Learned estimates of DFT results for possibly hypothetical materials (not first-principles results).

Crystal & Symmetry & Case & Method & Remark & Result \\
\hline
orthorhombic Rh$_6$Ni$_4$Zn$_2$O$_{15}$ & Fdd2 & - & ML-r²SCAN+U and PBEsol+U & - & highest LO frequency of the IR-active modes 649 1/cm \\
film of Sn(100) on MoC(10$\bar{1}$1) & - & - & ML-r²SCAN+rVV10 & this method failed a lab check & work of adhesion (capped at twice the metal surface energy) 1.2 J/m2 \\
hexagonal BiRuHf & P6$_3$mc & - & ML-r²SCAN & - & D(E$_F$) with spin-orbit interaction 0.7 per eV per atom \\
trigonal Mg$_3$SiSb$_2$P$_4$S$_7$ & P$\bar{3}$m1 & - & ML-GW (G0W0 from r²SCAN) & - & predicted fundamental gap including spin–orbit effects 1.7 eV \\
Co2TiSe4 & Fddd & at 300 K & ML-r²SCAN & - & heat capacity at constant volume (C$_v$) 1.9 MJ/(m³ K) \\
cubic C$_{18}$H$_{18}$Na$_2$Br$_6$S$_4$ & P2$_1$3 & - & ML-r²SCAN+rVV10 & - & K/μ 2.2 \\
triclinic Cd$_2$Y$_{13}$ & P$\bar{1}$ & - & ML-r²SCAN & - & ħω_p,min 1.0 eV \\
orthorhombic Rh$_6$YCa$_5$ & Cmmm & - & ML-r²SCAN & - & Im ε$_{inter}$ at ħω = 3 eV 6.7 \\